# ML estimates

Ni5PSe2 (space group I4/mmm); ML-r2SCAN+rVV10; estimated band gap Eg 0.0 eV